# Estimates from a network trained on simulations for materials that may not exist (not simulated directly)

crystal  functional  remark  CBM of the second layer relative to the first layer [eV]
junction between Hg₀.₁₈₇₅Zn₀.₃₁₂₅Mg₀.₅S and InP, strained to GaAs (001)  ML-HSE06 + spin-orbit coupling  this method failed a lab check  -0.15
junction between In₀.₃₇₅Ga₀.₆₂₅As₀.₈₁₂₅Sb₀.₁₈₇₅ and AlAsSb (Sb content 56.25%), strained to InAs (001)  ML-HSE06 + spin-orbit coupling  this method failed a lab check  0.95
junction between In₀.₁₈₇₅Al₀.₈₁₂₅As₀.₀₆₂₅Sb₀.₉₃₇₅ and InP, strained to InAs (110)  ML-HSE06 + spin-orbit coupling  this method failed a lab check  -1.00
junction between In₀.₀₆₂₅Al₀.₅₆₂₅Ga₀.₃₇₅N and GaN, strained to GaN (0001)  ML-HSE06 + spin-orbit coupling  this method failed a lab check  -0.45
junction between Zn₀.₈₇₅Mg₀.₁₂₅S₀.₆₈₇₅Se₀.₂₅Te₀.₀₆₂₅ and In₀.₁₂₅Al₀.₃₇₅Ga₀.₅As, strained to GaAs (001)  ML-HSE06 + spin-orbit coupling  this method failed a lab check  0.11
junction between In₀.₁₈₇₅Al₀.₀₆₂₅Ga₀.₇₅As and CdS, strained to Zn₀.₆₂₅Cd₀.₃₇₅Se (001)  ML-HSE06 + spin-orbit coupling  this method failed a lab check  -0.23
In0.1875Ga0.8125As/Si0.875Ge0.0625Sn0.0625 on GaAs(001)  ML-HSE06 + spin-orbit coupling  this method failed a lab check  -0.25
Si0.15625Ge0.84375/Si0.125Ge0.875 on Si(001)  ML-HSE06 + spin-orbit coupling  this method failed a lab check  0.02
junction between InAlAs (In content 68.75%) and In₀.₅₆₂₅Ga₀.₄₃₇₅As₀.₃₁₂₅P₀.₆₈₇₅, strained to AlP₀.₆₈₇₅Sb₀.₃₁₂₅ (001)  ML-HSE06 + spin-orbit coupling  this method failed a lab check  0.08
In0.125Al0.875N/Al0.75Ga0.25N on ZnO(0001)  ML-HSE06 + spin-orbit coupling  this method failed a lab check  0.22
junction between Ge and ZnSSe (Se content 87.5%), strained to In₀.₃₇₅Ga₀.₆₂₅As (001)  ML-HSE06 + spin-orbit coupling  this method failed a lab check  0.30
Al0.3125Ga0.6875As/Si0.25Ge0.75 on GaAs(001)  ML-HSE06 + spin-orbit coupling  this method failed a lab check  -0.20
junction between InGaAs (In content 12.5%) and InAlP (In content 25%), strained to InAs (001)  ML-HSE06 + spin-orbit coupling  this method failed a lab check  0.50
junction between GaSb and CdSeTe (Te content 31.25%), strained to ZnTe (110)  ML-HSE06 + spin-orbit coupling  this method failed a lab check  -0.55
junction between In₀.₄₃₇₅Ga₀.₅₆₂₅As₀.₆₂₅P₀.₃₇₅ and AlAsSb (Sb content 6.25%), strained to GaAs₀.₃₁₂₅P₀.₆₈₇₅ (001)  ML-HSE06 + spin-orbit coupling  this method failed a lab check  -0.13
junction between InAlP (In content 68.75%) and AlAsSb (Sb content 56.25%), strained to InP (001)  ML-HSE06 + spin-orbit coupling  this method failed a lab check  0.22